Rough figures, taken from calculations and perturbed at random

InGaZnO4 (P2/m), Al on Ga's site next to N on O's site, an ordered alloy
functional: approximate HSE06
remark: Al_Ga–N_O(+4) has rearranged away from the named sites; Al_Ga–N_O(+4) may not be converged
location of ε(+4/+2) above the valence band edge: 1.53 eV

diamond-cubic Ge, vacancy of Ge next to a vacancy of Ge
functional: approximate HSE06
energy of the -2/-3 transition above the valence band top: 0.55 eV

hafnon, HfSiO4, first-neighbour pair formed by a single La atom replacing Hf and an empty O lattice site
functional: approximate HSE06
transition level above valence band (+2/+1): 0.49 eV

Hf0.5Zr0.5O2 in hafnia's polar orthorhombic form, with Hf and Zr in alternate (001) planes, nearest-neighbor pair of Ta replacing a Hf atom and Mg replacing a Hf atom
functional: approximate HSE06
position of the 0/-1 level above the VBM: 0.97 eV

low quartz (SiO2), vacant O site beside P in place of one Si atom
functional: approximate HSE06
remark: P_Si–v_O(-3) is lower with its parts further apart; P_Si–v_O(-3) may not be converged; at or just beyond a band edge in HSE06
transition level above valence band (-1/-3): 8.23 eV

zircon (ZrSiO4), F on O's site next to La on Zr's site
functional: approximate HSE06
remark: F_O–La_Zr(-2) has rearranged away from the named sites; the host may rearrange around F_O–La_Zr(-2)
0/-2 ionization level above the VBM: 5.03 eV

rhombohedral LaAlO3 (R-3c), Si in place of one Al atom next to a V_La vacancy
functional: approximate HSE06
remark: the host may rearrange around Si_Al–v_La(+2); a lower state of Si_Al–v_La(+2) may be missing; the host may rearrange around Si_Al–v_La(+1)
transition level for +2/+1 relative to the VBM: 0.48 eV

β-Ga2O3 (C2/m), nearest-neighbour pair of one O atom in an interstitial position and F occupying one O site
functional: approximate HSE06
remark: the host may rearrange around F_O–O_i(+1); F_O–O_i(-1) has rearranged away from the named sites
thermodynamic charge transition level (+1/-1) from the valence band: 2.49 eV

silicon, Au_Si-Mn_i pair
functional: approximate HSE06
remark: Au_Si–Mn_i(+2) may not be converged; at or just beyond a band edge in HSE06
transition level above valence band (+2/+1): -0.6 eV

h-BN (P63/mmc), C on N's site next to Mg on B's site
functional: approximate HSE06
remark: C_N–Mg_B(-1) has rearranged away from the named sites; C_N–Mg_B(-2) has rearranged away from the named sites
transition level above valence band (-1/-2): 2.65 eV

2H-WS2, C on S's site next to C on S's site
functional: approximate HSE06
location of ε(-1/-2) above the valence band edge: 0.89 eV

C-type Y2O3, Hf_Y-N_O complex
functional: approximate HSE06
ε(0/-1) above the valence band maximum: 5.72 eV

monoclinic ZrO2 (P21/c), F substituting for O next to one F atom in place of a host O atom
functional: approximate HSE06
+2/+1 thermodynamic level (from VBM): 4.73 eV

cubic diamond (C), vacancy left by a missing C atom as a nearest neighbour of the Al-on-C substitution
functional: approximate HSE06
thermodynamic 0/-1 level above the valence band: 1.13 eV

zinc-blende AlAs, carbon in place of one arsenic atom paired with a hydrogen atom at an interstitial site
functional: approximate HSE06
0/-2 thermodynamic level (from VBM): 1.89 eV

hexagonal La2O3, vacancy on the lanthanum site
functional: approximate HSE06
remark: the host may rearrange around v_La(-1)
transition level above valence band (-1/-3): 1.07 eV

molybdenite (MoS2) (P63/mmc), tantalum replacing a molybdenum atom paired with the molybdenum vacancy
functional: approximate HSE06
remark: Ta_Mo–v_Mo(-3) may not be converged
-2/-3 level relative to the VBM: 1.08 eV

α-Al2O3 (R-3c), single Hf atom replacing Al next to N at a site normally held by O
functional: approximate HSE06
+1/0 ionization level above the VBM: 2.51 eV

zinc-blende ZnS, substitutional silver on the zinc sublattice
functional: approximate HSE06
+1/0 charge-state transition energy above the VBM: -0.17 eV

wurtzite GaN (P63mc), Sc on Ga's site next to interstitial Ga
functional: approximate HSE06
remark: Sc_Ga–Ga_i(+3) has rearranged away from the named sites; Sc_Ga–Ga_i(+1) has rearranged away from the named sites
+3/+1 thermodynamic level (from VBM): 2.98 eV

ferroelectric orthorhombic HfO2, nearest-neighbour configuration of C on the O sublattice and one C atom in place of a host O atom
functional: approximate HSE06
remark: a level of C_O–C_O may be missing
position of the -1/-2 level above the VBM: 4.14 eV

wurtzite AlN (P63mc), complex of substitutional zinc on the aluminum sublattice and a V_Al vacancy
functional: approximate HSE06
remark: Zn_Al–v_Al(-4) may not be converged; Zn_Al–v_Al can rearrange into a lower defect
E(-3/-4) − E_VBM: 3.94 eV